Task: estimate the ML-r2SCAN+rVV10 result for the Co-Nb-Al compound Co2NbAl (Fm-3m).
Answer: maximum on-site magnetic moment 1.19 μB